Neural-network predictions for materials that may not exist

When the CaGe2/H-terminated diamond(110) interface is calculated with ML-r2SCAN, the interface energy is -0.4 J m⁻². We ran ML-r2SCAN on rhombohedral Mg4Rh3Ag (space group R-3m) and found that its shear elastic modulus is 57 GPa. When BeMoO4 (space group P21/c) is calculated with ML-HSE06, the predicted band gap is 5.4 eV. When bilayer HfSnTe4 is calculated with ML-r2SCAN+rVV10 (remark: this method failed a lab check), the work of separation is 0.33 J m⁻².